{"compound": "Pt3Zn/Si(100) stack, with segregated H", "method": "ML-r²SCAN with HSE06 band edges", "remark": "this method failed a lab check", "ΦBn [eV]": 0.7}
{"compound": "TiN(001) on HfO2(210) (polar orthorhombic hafnia structure)", "method": "ML-r²SCAN+rVV10", "remark": "this method failed a lab check", "interfacial cleavage energy [J/m²]": 1.3}